| Formula | Theory | Remark | Valence band offset ΔEv (positive if lower in the second layer) [eV] |
|---|---|---|---|
| In0.0625Al0.5Ga0.4375As/AlxGa1−xAs (x = 0.9375) heterostructure, coherently strained to (001)-oriented GaAs | ML-HSE06 with spin–orbit coupling | this method failed a lab check | 0.3 |